# Learned estimates of DFT results for possibly hypothetical materials (not calculations)

ML-r2SCAN+rVV10 run on In2Se5(20-1) slab [#12] finished: IP = 5.58 eV
ML-r²SCAN run on Sc24InNi20Pd3 [#25] finished: estimated energy band gap = 0.00 eV
ML-r2SCAN+rVV10 with HSE06 band edges run on monolayer antimonene supported on AuAl2(111) (remark: this method failed a lab check) finished: ΦBn = 0.73 eV
ML-DD-RSH-CAM run on CsMg2AlSe4 [I-42m], Se vacancy (remark: further charges may be stable) finished: (0/-) level relative to the valence band maximum = 4.30 eV
ML-r²SCAN run on a-(SiO2)0.682(Al2O3)0.156(TiO2)0.162 (remark: a learned potential made the glass) finished: formation energy per atom (ΔEf) = -2.98 eV/atom
ML-PBEsol + spin-orbit coupling run on ZrFe2 [#227] finished: intrinsic resistivity at 300 K = 25.4 μΩ-cm
ML-r2SCAN with HSE06 band edges run on TiCu/AlGaN2(10-10) contact (remark: this method failed a lab check) finished: ΦBn = 1.31 eV
ML-r²SCAN run on Y2Mn2O3Se2(110) slab [#139], from the bulk band edges finished: IP = 4.23 eV
ML-r²SCAN run on ScPt/β-Ga2O3(-201) contact finished: interfacial energy σ = -3.09 J/m^2
ML-r²SCAN run on BeCd4PoTeSe6 [#160] finished: elastic shear modulus = 15.5 GPa
ML-r²SCAN run on ZrNb3Ga2Cu3Au3 [#63] finished: plasma energy ħω_p = 2.92 eV
ML-r2SCAN+rVV10 with HSE06 band edges run on monolayer h-BN supported on TiSe2 (remark: this method failed a lab check) finished: ΦBn = 3.99 eV